A fitted model's guesses for possibly hypothetical materials

At the ML-r²SCAN level, the (0001) surface of Hf2InB2 (space group P-6m2) shows an O adsorption energy (r2SCAN) of -3.3 eV.

According to ML-r²SCAN, a (111) slab of cubic Pt3Au (space group Pm-3m) has a S adsorption energy (r2SCAN) of -1.7 eV.

At the ML-RPBE level, a (010) slab of monoclinic Zn2HgGeTeS3 (space group Cm) shows a ΔE_C (RPBE) of 4.5 eV.

At the ML model of the study of adsorption in HSE06+D4 (starting from r2SCAN's structures) level, a (110) slab of tetragonal La4SiBi2 (space group I-42d) shows an adsorption energy E_ads of H2O calculated using HSE06 with the D4 dispersion correction of -1.1 eV.

At the ML-BEEF-vdW, on RPBE's structures level, a (001) slab of tetragonal Ca8Ag8Sb7P (space group P4/nmm) shows a BEEF-vdW oxygen adsorption energy E_ads of 0.0 eV.

According to an ML model of the study of adsorption in HSE06 (starting from r2SCAN's structures), a (10-12) slab of trigonal Si3N2H (space group P-3m1) has an adsorption energy E_ads of OH calculated with the HSE06 hybrid functional of -1.1 eV.

According to ML-RPBE, a (11-24) slab of hexagonal Sc2Pd3Si (space group P63/mmc) has a ΔE_N (RPBE) of -0.9 eV.

According to ML-RPBE, a (113) slab of tetragonal MgRhSc5 (space group P4/mmm) has a ΔE_H (RPBE) of -1.0 eV.